Learned estimates of DFT results for known or invented materials (not simulated directly):

We ran ML-r2SCAN+rVV10 on tetragonal Cs6Rb18SeS3I16 (space group No. 129) and found that its K0 is 13.2 GPa.
We ran ML-r2SCAN+U on triclinic CaFeS2(S2) (space group No. 2) and found that its K0 is 44.6 GPa.